Machine-learning estimates (not first-principles results):

Ti₂Pb₂Cs₂O₇ in P3̄m1, No. 164 by ML-r2SCAN shifted to the HSE06 gap => photon energy hν at the 10 per micron onset of direct absorption 4.81 eV
In₂Si₃Ag₂Se₁₁ in I4̄, No. 82, at a temperature of 300 K by ML-r2SCAN+rVV10 => median mean free path Λ of thermal energy carriers 24.4 nm